At the ML-HSE06 hybrid DFT level, Si_Al in MgAl2SnP4 [I-42m, tetragonal] (remark: further charges may be stable) shows a transition level above valence band (0/-1) of 2.29 eV. At the ML-r²SCAN+rVV10 level, AgF2 (silver difluoride) [Cmce, orthorhombic] (at T = 300 K) shows an isotopically pure lattice thermal conductivity of 3.11 W/(m K). At the ML-r²SCAN+rVV10 level, Cs2NaPt3IrTe6 [R-3m, rhombohedral] shows a formation energy of -0.67 eV/atom. At the ML-r2SCAN meta-GGA level, RbRaAs [F-43m, cubic] shows a formation energy of -0.83 eV/atom. According to ML-r2SCAN meta-GGA, CsRb4ScO4 [Pbca, orthorhombic] has a hole mass of 11.4 m_e. According to ML-r²SCAN+rVV10, MgH2 (100) [P42/mnm] covered by IrSi (010) [Pnma] (remark: this method failed a lab check) has a work of separation of 1.81 J/m². At the ML-r2SCAN meta-GGA level, crystalline Zr3PtN4/a-ZrO2 (remark: a learned potential made the glass) shows a unrelaxed work of separation of 2.64 J/m². At the ML-r²SCAN+rVV10 with HSE06 band edges level, MgB2 (0001) [P6/mmm] on top of SrS (100) [Fm-3m] (remark: this method failed a lab check) shows an electron barrier of 1.29 eV. At the ML-r²SCAN+rVV10 level, amorphous silicon boron oxynitride (B/(Si+B) = 0.27, N/(N+O) = 0.2) (remark: a learned potential made the glass) shows a formation energy of -2.42 eV/atom. According to ML-r2SCAN meta-GGA, ScCo2 on InGaAs2(110) has an interface energy of 0.23 J/m². According to ML-r2SCAN meta-GGA, Ca3Al2N4 [Pnna, orthorhombic] has a static dielectric constant of 18.0. At the ML-r²SCAN, quasi-harmonic to first order level, SrAc2O4 [Fd-3m, cubic] shows a mean linear thermal expansion at 300 K by r2SCAN of 6.4 10⁻⁶/K. According to ML-r2SCAN meta-GGA, the (210) facet of LuRh3C [P4mm, tetragonal] has a surface energy of 2.12 J/m2. According to ML-r2SCAN meta-GGA, ZnSiAs2 (zinc silicon arsenide) [I-42d, tetragonal] has a mean linear thermal expansion at 300 K of 6.5 ppm/K. According to ML-r2SCAN meta-GGA, crystalline MoVN2 on amorphous Al2O3 with 2 O/nm² between them (remark: a learned potential made the glass; this method failed a lab check) has an effective work function of 4.60 eV. According to ML-r²SCAN+rVV10 with HSE06 band edges, Pd (001) deposited on CaSnO3 (001) has an electron barrier of 1.25 eV. According to ML-r²SCAN+rVV10, Nb (110) deposited on TiSi-ended Ti5Si3 (0001) (remark: this method failed a lab check) has a work of separation of 4.09 J/m². According to ML-r2SCAN meta-GGA, CaZn12 [I4/mmm, tetragonal] has a bulk modulus of 83 GPa. At the ML-r2SCAN meta-GGA level, BaMnLa4Ca2O10 [P21] shows a predicted band gap of 2.23 eV. According to ML-r²SCAN+rVV10 with HSE06 band edges, Im-3m Ta(111) on P21/c Ba2Bi2O5(100) (remark: this method failed a lab check) has an electron barrier of 0.60 eV. At the ML-r2SCAN meta-GGA level, LiNbPd16Zn8Al6 [Fm-3m] shows a formation energy of -0.69 eV/atom. At the ML-r2SCAN meta-GGA level, CdCa3Se4 [P-43m, cubic] shows a mean linear thermal expansion at 300 K of 4.6 ppm/K. At the ML-r2SCAN meta-GGA level, NaBa3VN4 [P-1, triclinic] shows a predicted band gap of 1.77 eV. At the ML-r2SCAN meta-GGA level, the (301) facet of Co8Ge [I4/mmm, tetragonal] shows an adsorption energy of F by r2SCAN of -0.71 eV. At the ML-HSE06 hybrid DFT level, Sr2ZrGeO6 [Fm-3m, cubic] shows an electronic permittivity of 3.92. According to ML-r²SCAN with hybrid band edges, an InGaSb2 channel with an a-TaInO4 dielectric (remark: a learned potential made the glass; this method failed a lab check) has an electron barrier of 1.52 eV. According to ML-HSEsol, PbSi2Te2S2 [Cccm, orthorhombic] has a predicted band gap of 1.43 eV. According to ML-r²SCAN+rVV10, C5Li4AgN2F6Re [P21/c, monoclinic] has a mean electron effective mass of 9.7 m_e. According to ML-r²SCAN with HSE06 band edges, Zr_V in Mg2V2O7 (magnesium pyrovanadate) [P21/c, monoclinic] (under the most favorable growth conditions for the defect) (remark: further charges may be stable) has a formation energy with Fermi level in mid gap of 2.65 eV. According to ML-r²SCAN with HSE06's shift, a-Te0.62Nb0.2Zr0.18O2.1 (remark: a learned potential made the glass; this method failed a lab check) has a predicted Tauc gap of 3.67 eV. At the ML-r²SCAN+rVV10 level, a-La0.39Si0.35Al0.26O1.675 (remark: a learned potential made the glass) shows a density of 4.35 g/cm³. According to ML-r2SCAN meta-GGA, N solute in W at 800 K has a free energy of segregation to grain boundaries of -2.78 eV.